Cs<sub>2</sub>NaOsO<sub>6</sub> (space group Fmm2, orthorhombic), V<sub>Os</sub><sup>0</sup>, Os-rich
functional: ML-r2SCAN+rVV10
ΔE<sub>f</sub>: 6.88 eV

GeO2 (space group I-42d), neutral O vacancy, O-rich
functional: ML-r2SCAN
ΔE<sub>f</sub>: 3.47 eV

C<sub>15</sub>H<sub>12</sub>Cl<sub>2</sub>N<sub>2</sub> (space group P-1, triclinic), V<sub>H</sub><sup>0</sup>, H-rich
functional: ML-r2SCAN+rVV10
ΔE<sub>f</sub>: 1.88 eV

Y<sub>2</sub>HfCo<sub>2</sub> (space group Amm2, orthorhombic), V<sub>Co</sub><sup>0</sup>, Co-rich
functional: ML-r2SCAN
ΔE<sub>f</sub>: 0.74 eV

La<sub>6</sub>ZnSb<sub>2</sub> (space group P-62m, hexagonal), V<sub>Sb</sub><sup>0</sup>, Sb-rich
functional: ML-r2SCAN+rVV10
ΔE<sub>f</sub>: 4.34 eV

ZnMnS<sub>2</sub> (space group I-42d, tetragonal), V<sub>S</sub><sup>0</sup>, S-rich
functional: ML-r2SCAN
ΔE<sub>f</sub>: 4.16 eV

Sn3TeO6 (space group C2/c), neutral O vacancy, O-rich
functional: ML-r2SCAN+rVV10
ΔE<sub>f</sub>: 3.00 eV

Ba<sub>8</sub>HfTi<sub>7</sub>O<sub>24</sub> (space group I4mm, tetragonal), V<sub>Ba</sub><sup>0</sup>, Ba-rich
functional: ML-r2SCAN
ΔE<sub>f</sub>: 9.24 eV